Output of a DFT surrogate for real and hypothetical materials:

amorphous Mg78Zr22 oxynitride with 20% N by ML-r2SCAN+rVV10 (remark: a learned potential made the glass) -> modulus of elasticity 129 GPa